Within ML-r2SCAN with HSE06's shift, a-SiAsTe (atomic ratio Si:As:Te = 26:16:58) (remark: a learned potential made the glass; this method failed a lab check) is found to have an estimated Tauc gap of 1.03 eV.
a-Al23.5Te13.8O62.8 was studied in ML-r2SCAN with HSE06's shift (remark: a learned potential made the glass; this method failed a lab check), where its estimated Tauc gap equals 4.02 eV.